Rough figures, taken from calculations and perturbed at random

{"formula": "wurtzite gallium(III) nitride", "case": "pair made of a zinc-on-gallium substitution and a cadmium-on-gallium substitution", "xc": "approximate HSE06 hybrid DFT", "pairing energy (positive = bound) for Cd_Ga⁰ + Zn_Ga⁻¹ ⇌ (Cd_Ga–Zn_Ga)⁻¹ [eV]": 0.13}